{"compound": "Zr5Si3 on SiGe(110)", "method": "ML-r2SCAN with HSE06 band edges", "remark": "this method failed a lab check", "electron Schottky barrier [eV]": 0.5}
{"compound": "Si(111)–Sc₃CoC₄ interface, with O segregation", "method": "ML-r2SCAN with HSE06 band edges", "remark": "this method failed a lab check", "electron Schottky barrier [eV]": 0.4}
{"compound": "InAs(001)–VRh interface", "method": "ML-r2SCAN with HSE06 band edges", "remark": "this method failed a lab check", "electron Schottky barrier [eV]": -0.3}
{"compound": "InAlAs₂(001)–TiAl₃ interface", "method": "ML-r2SCAN with HSE06 band edges", "remark": "this method failed a lab check", "electron Schottky barrier [eV]": 0.4}